# Neural-network predictions for known or invented materials (not first-principles results)

ML-r2SCAN shifted to the HSE06 gap run on Tm₉Ge₃Au₃S₁₄O₇ (space group P1̄, No. 2) finished: birefringence Δn at 589 nm = 0.121
ML-r2SCAN+U shifted to the HSE06 gap run on SrLaMnSbO₆ (space group Pc, No. 7) finished: birefringence Δn at 589 nm = 0.0166
ML-r2SCAN shifted to the HSE06 gap run on Rb2HoErP8O24 (space group C2/c) finished: birefringence Δn at 589 nm = 0.0182
ML-r2SCAN+rVV10 shifted to the HSE06 gap run on KTlHCl6 (space group C2) finished: birefringence Δn at 589 nm = 0.203
ML-r2SCAN shifted to the HSE06 gap run on NaCa2Zn8F21 (space group P-421m) finished: birefringence Δn at 589 nm = 0.0041
ML-r2SCAN+rVV10 shifted to the HSE06 gap run on Sr₅SiSb₂ (space group R32, No. 155) finished: birefringence Δn at 589 nm = 0.43
ML-r2SCAN shifted to the HSE06 gap run on C₁₂H₈CaN₂O₆ (space group P2₁, No. 4) finished: birefringence Δn at 589 nm = 0.34
ML-r2SCAN+U shifted to the HSE06 gap run on yttrium bismuth chromium oxide (YBi₂CrO₆) (space group P1, No. 1) finished: birefringence Δn at 589 nm = 0.070
ML-r2SCAN shifted to the HSE06 gap with spin–orbit coupling run on Rb₂Na₄GdScCl₁₂ (space group C2, No. 5) finished: birefringence Δn at 589 nm = 0.0051
ML-r2SCAN+rVV10 shifted to the HSE06 gap run on Se2AtBr (space group C2/c) finished: birefringence Δn at 589 nm = 2.18
ML-r2SCAN+rVV10 shifted to the HSE06 gap run on K₁₀Na₂Li₃Bi₅Cl₃₀ (space group P3̄m1, No. 164) finished: birefringence Δn at 589 nm = 0.0069
ML-r2SCAN+rVV10 shifted to the HSE06 gap run on C10H5IF6O3S (space group P-1) finished: birefringence Δn at 589 nm = 0.33
ML-r2SCAN+U shifted to the HSE06 gap run on lanthanum yttrium rhodium selenide (La₃YRh₄Se₁₂) (space group P2₁/c, No. 14) finished: birefringence Δn at 589 nm = 0.56
ML-r2SCAN shifted to the HSE06 gap run on strontium silver plutonium oxide (Sr₂AgPuO₆) (space group C2/m, No. 12) finished: birefringence Δn at 589 nm = 0.39
ML-r2SCAN shifted to the HSE06 gap run on CsCd(SCN)₃ (space group P2₁/c, No. 14) finished: birefringence Δn at 589 nm = 0.27
ML-r2SCAN+rVV10 shifted to the HSE06 gap run on rubidium yttrium gallium chloride (RbYGa₂Cl₆) (space group R3, No. 146) finished: birefringence Δn at 589 nm = 0.025
ML-r2SCAN shifted to the HSE06 gap run on BaMgSnGeO₆ (space group P1, No. 1) finished: birefringence Δn at 589 nm = 0.040
ML-r2SCAN shifted to the HSE06 gap run on calcium barium titanium oxide (CaBaTi₂O₆) (space group Pna2₁, No. 33) finished: birefringence Δn at 589 nm = 0.038
ML-r2SCAN+rVV10 shifted to the HSE06 gap run on In₄Se₃S (space group P6₃mc, No. 186) finished: birefringence Δn at 589 nm = 0.098
ML-r2SCAN+rVV10 shifted to the HSE06 gap run on Sr6Al5SiSb8AsSe (space group P3m1) finished: birefringence Δn at 589 nm = 0.32
ML-r2SCAN+U shifted to the HSE06 gap run on MoFe₅(FO₄)₆ (space group P1, No. 1) finished: birefringence Δn at 589 nm = 0.231
ML-r2SCAN+rVV10 shifted to the HSE06 gap run on YGaSiO5 (space group I4/m) finished: birefringence Δn at 589 nm = 0.026
ML-r2SCAN+rVV10 shifted to the HSE06 gap run on C₄H₆CdB₈O₂ (space group P2₁/c, No. 14) finished: birefringence Δn at 589 nm = 0.203
ML-r2SCAN shifted to the HSE06 gap run on potassium gallium palladium oxide (KGaPdO₄) (space group P31c, No. 159) finished: birefringence Δn at 589 nm = 0.32